Ba₉Cd₃Co₉BiO₂₆ (space group #62)
functional: ML-r2SCAN+U
average speed of sound: 2.9 km/s

NiH2I2 (space group C2/m)
functional: ML-r2SCAN+U+rVV10
E(next same-spin CB) − E(lowest CB): 0.1 eV

PuH₂Br₆ (space group #15)
functional: ML-r2SCAN meta-GGA
r2SCAN band gap without spin-orbit coupling: 0.8 eV

Cr₅O₁₂ (space group #14)
functional: ML-r2SCAN+U
largest local moment: 2.3 Bohr magnetons

film of cubic CdO (100) on hexagonal CdS (10-10)
functional: ML-r2SCAN+rVV10
interface dipole: -1.3 eV

RbBa8MgSb6P15 (space group C2221)
functional: ML-r2SCAN+rVV10 and r2SCAN
effective LO phonon energy ħω_LO: 21 meV

CaTaO₂N (space group #140), evaluated at temperature T = 300 K
functional: ML-r2SCAN meta-GGA
median relaxation time of heat-carrying phonons: 2.4 ps

TiRuPt (space group #98)
functional: ML-r2SCAN meta-GGA
root mean square (RMS) electron velocity on the Fermi surface: 3.2 ×10⁵ m/s

ScRuPdIn (space group Pmmm)
functional: ML-r2SCAN meta-GGA
Poisson ratio: 0.31

Mn2PtO4 (space group P4322)
functional: ML-r2SCAN+U and HSE06
maximum thickness-mode electromechanical coupling coefficient k_t²: 0.0 %

Pd₂V₂O₇ (space group #82)
functional: ML-r2SCAN meta-GGA
arithmetic mean of the phonon frequencies: 388 cm^-1

CsAg₆O₈(NO₃) (space group #42)
functional: ML-r2SCAN meta-GGA
imaginary dielectric function ε2 (interband only) at 0.5 eV: 13

SrAl₈ZnAu₄ (space group #71)
functional: ML-r2SCAN meta-GGA
reflectance (λ = 550 nm): 44 %

Ba₃Sr(C₂O₄)₄ (space group #1)
functional: ML-HSE06, on the structure from r2SCAN, of the electrons alone, at long wavelengths
index of refraction: 1.57

La₈IrMg₂ (space group #12)
functional: ML-r2SCAN meta-GGA
ρ0λ product: 26 ×10⁻¹⁶ Ω m²

TmAgGe (space group #189)
functional: ML-r2SCAN meta-GGA
imaginary dielectric function ε2 (interband only) at 0.5 eV: 14